Estimated by a model fitted to DFT

rutile titanium dioxide [P42/mnm], Se-Al pair (Se_O–Al_Ti)
functional: estimated DFT-HSE06
binding energy of the complex (positive if bound) for Al_Ti^1+ + Se_O^4+ → (Al_Ti-Se_O)^5+: 1.35 eV